cubic InP(100) on cubic Li$_3$NbO$_4$(100), lattice match 2 / ML-r2SCAN+rVV10 with HSE06 band edges / valence band offset (InP relative to Li$_3$NbO$_4$) 3.18 eV
orthorhombic AlO$_2$H(100) on cubic SrF$_2$(110), lattice match 2 / ML-r2SCAN+rVV10 with HSE06 band edges / valence band offset (AlO$_2$H relative to SrF$_2$) 1.87 eV